# Learned estimates of DFT results for possibly hypothetical materials (not calculations)

ML-r2SCAN run on amorphous Al35Ti28Ge23Si14 oxide (remark: a learned potential made the glass) finished: static dielectric constant = 9.9
ML-r2SCAN run on a-Te-Hf-Si (42 at.% Hf and 8 at.% Si, balance Te) (remark: a learned potential made the glass) finished: static dielectric constant = 18.6
ML-r2SCAN run on a-IGTO (Sn:Ga:In = 43:40:17) (remark: a learned potential made the glass) finished: static dielectric constant = 13.9
ML-r2SCAN run on amorphous aluminum niobium titanium oxide (Al₀.₄₄Nb₀.₃₂Ti₀.₂₄O₁.₉₄) (remark: a learned potential made the glass) finished: static dielectric constant = 17.1
ML-r2SCAN run on amorphous Si58Ge24Co18 oxide (remark: a learned potential made the glass) finished: static dielectric constant = 4.94
ML-r2SCAN run on a-As-Ge-Te (33 at.% Ge and 29 at.% Te, balance As) (remark: a learned potential made the glass) finished: static dielectric constant = 23.0
ML-r2SCAN run on a-Ga₃₁.₈Al₁₃.₆O₂₇.₃N₂₇.₃ (remark: a learned potential made the glass) finished: static dielectric constant = 11.5
ML-r2SCAN run on amorphous indium calcium zirconium oxide (In₀.₄₅Ca₀.₃₉Zr₀.₁₆O₁.₃₈₅) (remark: a learned potential made the glass) finished: static dielectric constant = 16.1
ML-r2SCAN run on a-Se-Sn-Sb-Nb (12 at.% Sn, 2 at.% Sb and 2 at.% Nb, balance Se) (remark: a learned potential made the glass) finished: static dielectric constant = 11.0
ML-r2SCAN run on a-Si₃₂.₈Al₃.₉B₂.₃O₃₂.₉N₂₈ (remark: a learned potential made the glass) finished: static dielectric constant = 6.17
ML-r2SCAN run on amorphous zirconium phosphorus hafnium oxide (Zr₀.₄₇P₀.₃₅Hf₀.₁₈O₂.₁₇₅) (remark: a learned potential made the glass) finished: static dielectric constant = 13.0
ML-r2SCAN run on a-Se-Sb-Hf-Si (18 at.% Sb, 17 at.% Hf and 13 at.% Si, balance Se) (remark: a learned potential made the glass) finished: static dielectric constant = 15.5
ML-r2SCAN run on amorphous Se50Ga27In15Zn8 oxide (remark: a learned potential made the glass) finished: static dielectric constant = 9.6
ML-r2SCAN run on amorphous Sb21Ge8Te71 (remark: a learned potential made the glass) finished: static dielectric constant = 41.0
ML-r2SCAN run on amorphous silicon boron phosphorus oxide (Si₀.₄₉B₀.₃₄P₀.₁₇O₁.₉₁₅) (remark: a learned potential made the glass) finished: static dielectric constant = 3.86
ML-r2SCAN run on amorphous Al75Si16Li9 oxide (remark: a learned potential made the glass) finished: static dielectric constant = 7.6